Surrogate-model predictions

surrogate r2SCAN+rVV10 gives cubic AlP(100) covered by tetragonal TaAs(001) (remark: this method failed a lab check: work of separation) a work of separation of 3.24 J/m². surrogate r2SCAN+rVV10 predicts that tetragonal MnAl(001) covered by tetragonal Ta2B(211) has a work of separation of 4.5 J/m². surrogate r2SCAN+rVV10 gives orthorhombic LaAsTe(101) covered by hexagonal Sm(0001) (remark: this method failed a lab check: work of separation) a work of separation of 1.46 J/m². surrogate r2SCAN+rVV10 predicts that Pm-3m HoMg(110) on Fm-3m Ag(111) has a work of separation of 2.21 J/m². surrogate r2SCAN+rVV10 predicts that cubic NaF(100) covered by trigonal PtSe2(0001) (remark: this method failed a lab check: work of separation) has a work of separation of 0.27 J/m². surrogate r2SCAN+rVV10 gives the V-ended V2AlC(0001) (211 MAX type)/Au(111) interface (remark: this method has passed no lab check, and failed one on pairs that react) a work of separation of 4.22 J/m². surrogate r2SCAN+rVV10 predicts that fluorite-type NiSi2(111) covered by hexagonal Ru(10-10) has a work of separation of 4.06 J/m². surrogate r2SCAN+rVV10 predicts that mullite-type Bi2Al4O9(100) covered by hexagonal WS2(0001) has a work of separation of 0.16 J/m². surrogate r2SCAN+rVV10 gives I4/mmm OsAl2(001) on P4/nmm AcOCl(001) a work of separation of 0.58 J/m². surrogate r2SCAN+rVV10 gives orthorhombic BaSiO3(001) covered by SnSe(100) (Pnma) a work of separation of 0.5 J/m². surrogate r2SCAN+rVV10 gives half-Heusler ZrCoBi(100) covered by orthorhombic ZrSi(010) (remark: this method failed a lab check: work of separation) a work of separation of 2.69 J/m². surrogate r2SCAN+rVV10 gives orthorhombic Co2Si(101) covered by hexagonal LiPd(10-11) a work of separation of 3.06 J/m².